Surrogate-model predictions.

[ML-r2SCAN+rVV10 with HSE06 band edges] ML PtSe2 contacted by HfSiS (remark: this method failed a lab check): n-type Schottky barrier height = 0.76 eV